Surrogate-model predictions

compound, system, functional, binding energy associated with Zn_Al(-1) + Cl_i(-1) → Zn_Al–Cl_i(-2) [eV]
α-Al2O3, Cl_i defect with one Zn atom in place of a host Al atom as its nearest neighbour, ML-estimated HSE06, 0.09